Neural-network predictions for materials that may not exist:

With ML-r²SCAN+rVV10, we obtain for Br16 Cs1 K8 Li4 Rb3 in No. 2 an electron effective mass along the c axis of 0.41 m_0.

Calculations on hexagonal Al5C3N(0001) covered by hexagonal aluminum nitride (11-20) with ML-r²SCAN+rVV10 yield a closest atomic contact across the interface of 1.97 Å.

Calculations on Ca1 Ni2 Pt6 Si6 Te3 Zn3 in No. 139 with ML-r²SCAN yield an average interband contribution to Im(ε) in the 800–2500 nm range of 25.5.

With ML-r²SCAN, we obtain for Cd2 Se1 Te1 in No. 26 a maximum phonon frequency of 192 cm-1.

With ML-r²SCAN, we obtain for Ga1 Pb8 Y1 in No. 65 a DOS at the Fermi level (SOC included) of 0.539 per eV per atom.

With ML-r²SCAN, we obtain for As1 Bi3 O12 Ti3 in No. 7 a ρ_calc of 7.06 g/cm^3.

Calculations on Cs2PdSeS in Imm2 with ML-r²SCAN+rVV10 yield an elastic stiffness constant C44 of 9.1 GPa.

Calculations on In1 S2 in No. 14 with ML-r²SCAN+rVV10 yield a vibrational free energy F_vib at T = 1000 K of -378 meV atom⁻¹.